compound	symmetry	system	theory	result
V2Sc2C3(001) slab	C2/m, #12	-	ML-DFT (r2SCAN)	WF 3.6 eV
Ni2CuGa3Sc10	F-43m, #216	-	ML-DFT (r2SCAN)	ħω_p 1.0 eV
CsTlCeF6	P312	(0001) surface, from the bulk band edges	ML-hybrid DFT (HSE06)	IP 7.1 eV
In5As3S3	Cm	-	ML-r2SCAN+rVV10	effective hole mass 0.5 mₑ